# Surrogate-model predictions for materials that may not exist (not first-principles results)

With ML-r2SCAN+rVV10, we obtain for RbNbNiS3 (P2_1/m) an E_f of -1.17 eV atom⁻¹.
With ML-r2SCAN+rVV10, we obtain for Ti0.62Nb0.38O2.19 glass (remark: a learned potential made the glass) a density of 4.19 g/cm3.
With ML-r2SCAN+rVV10 with HSE06 band edges, we obtain for cubic lanthanum dihydride (110) on top of hexagonal SrTa4O11(11-20) (remark: this method failed a lab check) a barrier height Φ_Bn of 0.54 eV.
With ML-DFT-r2SCAN, we obtain for an amorphous SiO2–HfO2 dielectric stack incorporating a layer of Tb–W–O with cation fractions of 50% Tb and 50% W (remark: a learned potential made the glass; this method failed a lab check; the HfO2 is largely crystalline) a Vth change of -0.229 V.
Calculations on Co substituting for Zn in ZnP2S6 (C2/c) with ML-r2SCAN with HSE06 band edges (remark: further charges may be stable) yield a (0/-) acceptor level above the valence band of 2.25 eV.
Calculations on Ca2La2Ga3Fe30Co3 (P4/mmm) with ML-DFT-r2SCAN yield an E_f of -0.01 eV atom⁻¹.
With ML-DFT-r2SCAN, we obtain for a (100)-oriented Lu4SbSeBr4 surface (P2/c) a work function Φ of 3.43 eV.
Calculations on largely disordered CaW on amorphous HfSiO4 with ML-DFT-r2SCAN (remark: a learned potential made the glass; this method failed a lab check) yield a Φ_m,eff of 3.64 eV.
Calculations on the (001) surface of Cs2Mo7O22 (C2/c) with ML-r2SCAN+rVV10 yield a surface energy σ of 0.25 J/m2.
Calculations on C on P's site in CuP10 (P-1) with ML-DFT-HSE06 (remark: further charges may be stable) yield a (0/-) acceptor level above the valence band of 0.49 eV.
Calculations on Pt2AsP3 (P2_1) with ML-DFT-r2SCAN yield an E_f of -0.69 eV atom⁻¹.
Calculations on Bi3SiS6 (Cmc2_1) with ML-DFT-r2SCAN yield a rigidity modulus of 12.1 GPa.
Calculations on a (100)-oriented Ca2Y2Ga2Cu3Au3 surface (P4/mmm) with an ML model of the study of adsorption in HSE06+D4 (starting from r2SCAN's structures) yield an adsorption energy of oxygen from HSE06 with the D4 dispersion correction of -2.16 eV.
Calculations on Mn2TlAgO4 (C2/c) with ML-DFT-r2SCAN yield a rigidity modulus of 26.5 GPa.
With ML-DFT-HSE06, we obtain for Th2ZrO3 (P-62m) a predicted VBM–CBM gap of 0.00 eV.
Calculations on Th as a dilute alloying solute in Zr (P6_3/mmc) with ML-DFT-r2SCAN yield a solution energy E_sol (elemental solute reference) of 0.41 eV.